Estimates, from a fitted model

Table. ML-estimated hardness [GPa].
Zr4HfTi10Sn4C11 = 5.1
Ni$_{0.03}$Fe$_{1.99}$V$_{1.076}$Si$_{0.904}$ = 10.4
BiTlBr$_{4}$O$_{12}$ = 2.03
Zr$_{2}$B = 9.9
Ni$_{3}$SnCs$_{2}$Se$_{6}$ = 1.91
ReTa$_{2}$Si = 14.2
Ru$_{0.73}$Pt$_{0.27}$ = 3.04
Cr$_{2.91}$Os$_{0.09}$B$_{4}$ = 20.8
AlSiMo = 8.9
V1.96C0.04F0.94 = 6.7
PtMnFeCoSi = 5.6
Hf0.01Ta0.99 = 1.06
AlK$_{5}$O$_{4}$ = 2.14
Co1.8Mo0.2FeGe = 6.1
LuS$_{2}$ [#58] = 4.66
CoClF$_{8}$ = 1.22
Si1.9Ge0.1N2O = 17.8
Y$_{0.85}$La$_{0.15}$H$_{1.9}$ = 3.83
Ni$_{6}$Sn$_{23}$Mg$_{4}$ = 3.04
AlIr$_{3}$ = 6.3
LuEuSe$_{3}$Au = 1.86
Ga$_{5}$AlBa$_{5}$ = 2.29
C$_{0.9}$Ga$_{0.1}$ [#227] = 30.4
Pb$_{0.8}$Cd$_{0.2}$Te = 0.53
Ru$_{0.3}$Au$_{0.7}$ = 1.67
MnSi$_{0.96}$Ge$_{0.04}$ = 11.7
Sr$_{2}$Sb$_{3}$F$_{19}$ = 1.66
Pt$_{2}$Zr = 4.77
RhTi$_{5}$Ta$_{2}$C$_{5}$ = 11.6
Hf$_{0.66}$Zr$_{0.34}$B$_{2}$ = 19.9
SeMg3 = 1.48
Zr3GeC2 = 4.12